The following values are all machine-learning estimates of the named functional's results, rather than calculations or measurements. Some random noise has been added.

What does surrogate HSE06 hybrid DFT give for the binding energy (positive if they attract) (between neutral defects) of the copper-manganese pair (Cu_i–Mn_Cu) in cuprite (Cu2O)? about 0.8 eV.
The value we adopt for the surrogate r2SCAN meta-GGA segregation energy (energy change on moving the dopant from inside the semiconductor to its most stable interface site) of the Nb5Si3 (relaxed from COD 1528784)/Ge(100) heterointerface hosting Te on the Ge sublattice (remark: an idealized interface) is -2.3 eV.
In the surrogate HSE06 hybrid DFT description of the Nb_Si–C_i pair in zinc-blende Si0.5Ge0.5 (ordered alloy phase), the binding energy (positive if they attract) (between neutral defects) is 2.3 eV.
We report the surrogate r2SCAN meta-GGA segregation energy for an extra Sc atom between lattice sites at the boundary between Si(111) and a film of Bi (remark: an idealized interface) as about -1.57 eV.
For the K(110)/TaN-terminated TaN(10-11) (tungsten carbide type) junction incorporating F at 1 monolayer coverage (remark: not checked against measurements), the surrogate r2SCAN meta-GGA work of separation is 0.85 J/m^2.
Going by surrogate HSE06 hybrid DFT, the binding energy (positive if they attract) (between neutral defects) for H on Ge's site next to interstitial Ru in diamond-cubic Ge (Fd-3m) should be about 2.48 eV.
[surrogate HSE06 hybrid DFT] The complex binding energy (energy released on pairing) for neutral pair from neutral constituents for the vacancy–Te complex (VW–TeSe) in 2H-Se$_{2}$W is 0.8 eV.
Question: For an interstitial S atom adjacent to a Pt atom occupying an In lattice site (S_i–Pt_In) in cubic In2O3, what is the E_bind (positive = bound) for neutral defects in surrogate HSE06 hybrid DFT? Answer: about 1.1 eV.
The short answer is that the surrogate r2SCAN meta-GGA solute segregation energy (energy with the dopant at its preferred interface site less that with it in the semiconductor) for one Pt atom in an interstitial position at the interface between Yb and Si(100) (remark: an idealized interface) is -3.1 eV.
What does surrogate r2SCAN+rVV10 give for the relaxed work of adhesion of an overlayer of Pt(111) on ZrO2(001) (baddeleyite type) with Zr at 1/2 monolayer coverage at the buried interface (remark: this method failed a lab check: a work of adhesion's change between two substrates)? about 2.64 J/m^2.
The surrogate r2SCAN+rVV10 prediction for the work of adhesion (energy per area to part the interface into relaxed surfaces, leaving the impurity where the energy is lower) of Co(0001) on rock salt-type BaO(001) with 3.9 atoms of Zr per square nanometre where the two meet (remark: this method failed a lab check: a work of adhesion's change between two substrates) is 1.7 J/m^2.
